Output of a DFT surrogate for real and hypothetical materials (not simulated directly)

According to ML-r²SCAN shifted to the HSE06 gap, ascharite (Mg2B2O6H2) has a predicted absorption onset relative to the band gap of 0.336 eV.
According to ML-r²SCAN+rVV10 shifted to the HSE06 gap, C26H30Mg12O8 (P-1, No. 2) has a predicted absorption onset relative to the band gap of 0.147 eV.